compound  space group  case  functional  remark  defect formation energy with E<sub>F</sub> halfway between the VBM and CBM [eV]
Ga<sub>2</sub>Te<sub>5</sub>  I4/m  Bi<sub>Te</sub>, in the growth that favours it most  ML-r2SCAN+rVV10 with HSE06 band edges  further charges may be stable  0.69
HfS2  R-3m  interstitial Se, in the growth that favours it most  ML-r2SCAN+rVV10 with HSE06 band edges  further charges may be stable  1.68